Predictions of a model fitted to DFT for materials that may not exist (not simulated directly).

According to ML-r²SCAN, a neutral O vacancy in MgZrTeO6 (P-31c) (O-rich) has a defect formation energy of 2.85 eV.
According to ML-r²SCAN, a neutral Sr vacancy (V$_{\mathrm{Sr}}$) in Sr$_{3}$CaRhO$_{6}$ (R$\bar{3}$c, No. 167) (under strontium-rich conditions) has a defect formation energy of 6.85 eV.
According to ML-HSE, a neutral O vacancy (V$_{\mathrm{O}}$) in BiB$_{3}$C$_{2}$O$_{2}$ (C2/m, No. 12) (under oxygen-rich conditions) has a defect formation energy of 5.78 eV.
At the ML-r²SCAN level, a neutral Mo vacancy in TmMoB (Pnma) (Mo-rich) shows a defect formation energy of 2.87 eV.
At the ML-r²SCAN level, a neutral Pt vacancy (V$_{\mathrm{Pt}}$) in Pd$_{3}$Pt$_{2}$Cu$_{3}$ (Immm, No. 71) (under platinum-rich conditions) shows a defect formation energy of 1.35 eV.
According to ML-r²SCAN, a neutral N vacancy in Ti5AgN4 (R-3m) (N-rich) has a defect formation energy of 3.21 eV.
According to ML-r2SCAN+U, a neutral O vacancy (V$_{\mathrm{O}}$) in Ca$_{2}$Ti$_{5}$NiO$_{13}$ (Cmcm, No. 63) (under oxygen-rich conditions) has a defect formation energy of 5.16 eV.
According to ML-r²SCAN, a neutral Te vacancy (V$_{\mathrm{Te}}$) in Sc$_{4}$Ag$_{3}$Te$_{12}$Se (P$\bar{3}$m1, No. 164) (under tellurium-rich conditions) has a defect formation energy of 0.16 eV.
At the ML-r²SCAN level, a neutral Ga vacancy (V$_{\mathrm{Ga}}$) in Sc$_{2}$GaP (C2/c, No. 15) (under gallium-rich conditions) shows a defect formation energy of 1.91 eV.
According to ML-r2SCAN+rVV10, a neutral Te vacancy (V$_{\mathrm{Te}}$) in Cu$_{2}$HgGeTe$_{4}$ (I$\bar{4}$2m, No. 121) (under tellurium-rich conditions) has a defect formation energy of 1.69 eV.
According to ML-r²SCAN, a neutral Sc vacancy (V$_{\mathrm{Sc}}$) in ScCu$_{12}$ (I4/mmm, No. 139) (under scandium-rich conditions) has a defect formation energy of 3.30 eV.
At the ML-r²SCAN level, a neutral Sc vacancy in LaSc3Se3 (P63/m) (Sc-rich) shows a defect formation energy of 0.87 eV.
According to ML-r²SCAN, a neutral N vacancy (Vac$_{\mathrm{N}}$) in HfV$_{3}$N$_{4}$ (Cmmm, No. 65) (under nitrogen-rich conditions) has a defect formation energy of 2.28 eV.
According to ML-r²SCAN, a neutral N vacancy (V$_{\mathrm{N}}$) in Hf$_{18}$TiNb$_{9}$N$_{29}$ (P$\bar{6}$m2, No. 187) (under nitrogen-rich conditions) has a defect formation energy of 1.08 eV.
At the ML-r²SCAN level, a neutral Ag vacancy (V$_{\mathrm{Ag}}$) in Ca$_{2}$Ti$_{2}$Ag$_{2}$OF$_{2}$ (I4/mmm, No. 139) (under silver-rich conditions) shows a defect formation energy of 0.80 eV.
According to ML-HSE, a neutral O vacancy in Cs4ZnIn3Ti3O12(AsO4) (P21) (O-rich) has a defect formation energy of 2.03 eV.
According to ML-r²SCAN, a neutral N vacancy (V$_{\mathrm{N}}$) in Cr$_{6}$In$_{3}$N$_{2}$ (I4/mmm, No. 139) (under nitrogen-rich conditions) has a defect formation energy of 2.27 eV.
According to ML-r²SCAN, a neutral Ga vacancy (V$_{\mathrm{Ga}}$) in IrGa (Pm$\bar{3}$m, No. 221) (under gallium-rich conditions) has a defect formation energy of -0.07 eV.
According to ML-r2SCAN+rVV10, a neutral Ag vacancy (V$_{\mathrm{Ag}}$) in K$_{3}$AgSe$_{2}$ (R$\bar{3}$c, No. 167) (under silver-rich conditions) has a defect formation energy of 1.38 eV.
According to ML-r²SCAN, a neutral O vacancy in PbZrO4 (P21212) (O-rich) has a defect formation energy of 2.10 eV.
According to ML-r²SCAN, a neutral Mo vacancy in Li17Zn15Mo16 (I-43m) (Mo-rich) has a defect formation energy of 1.53 eV.
According to ML-r²SCAN, a neutral Pd vacancy in CoSnPd2Rh2 (P2/m) (Pd-rich) has a defect formation energy of 1.08 eV.
According to ML-r2SCAN+rVV10, a neutral I vacancy (V$_{\mathrm{I}}$) in Rb$_{3}$GdI$_{6}$ (C2, No. 5) (under iodine-rich conditions) has a defect formation energy of 2.90 eV.
According to ML-r²SCAN, a neutral Ti vacancy (V$_{\mathrm{Ti}}$) in Ti$_{3}$Al$_{2}$CoIr$_{2}$ (P6$_{3}$mc, No. 186) (under titanium-rich conditions) has a defect formation energy of 2.43 eV.
According to ML-r²SCAN, a neutral O vacancy (V$_{\mathrm{O}}$) in Ba$_{2}$PbTiO$_{6}$ (Pc, No. 7) (under oxygen-rich conditions) has a defect formation energy of 1.65 eV.
At the ML-r²SCAN level, a neutral Y vacancy (V$_{\mathrm{Y}}$) in YTi$_{2}$Al$_{20}$ (Fd$\bar{3}$m, No. 227) (under yttrium-rich conditions) shows a defect formation energy of 2.52 eV.
According to ML-r²SCAN, a neutral Sr vacancy (V$_{\mathrm{Sr}}$) in SrAl$_{2}$C$_{2}$ (P$\bar{3}$m1, No. 164) (under strontium-rich conditions) has a defect formation energy of 3.26 eV.
At the ML-r²SCAN level, a neutral Sc vacancy in ScAl (I-4) (Sc-rich) shows a defect formation energy of 2.01 eV.
According to ML-r²SCAN, a neutral Se vacancy (V$_{\mathrm{Se}}$) in MnGa$_{2}$SeS$_{3}$ (P1, No. 1) (under selenium-rich conditions) has a defect formation energy of 2.83 eV.
At the ML-r²SCAN level, a neutral Te vacancy (V$_{\mathrm{Te}}$) in ordered ZnTe$_{0.875}$S$_{0.125}$ (F$\bar{4}$3m, No. 216) (under tellurium-rich conditions) shows a defect formation energy of 3.25 eV.
At the ML-r²SCAN level, a neutral N vacancy (V$_{\mathrm{N}}$) in Mg$_{4}$P$_{6}$N$_{12}$Te (P2, No. 3) (under nitrogen-rich conditions) shows a defect formation energy of 3.45 eV.
According to ML-r2SCAN+U, a neutral O vacancy (V$_{\mathrm{O}}$) in SrTi$_{4}$(AsO$_{4}$)$_{6}$ (R$\bar{3}$, No. 148) (under oxygen-rich conditions) has a defect formation energy of 2.24 eV.